| Crystal | Functional | Remark | Modulus of elasticity [GPa] |
|---|---|---|---|
| a-Zr₉₇H₃ (ρ = 3.118 g/cm³) | ML-r2SCAN+rVV10 | a learned potential made the glass | 119 |
| a-Te₅₂Ge₃₉Sn₅Sb₄ | ML-r2SCAN+rVV10 | a learned potential made the glass | 27.9 |
| amorphous Sb55Se30Te15 | ML-r2SCAN+rVV10 | a learned potential made the glass | 23.5 |
| Co₃₇Ni₃₄P₂₉ metallic glass | ML-r2SCAN | a learned potential made the glass; the modulus is about 15% above a fully relaxed glass's | 147 |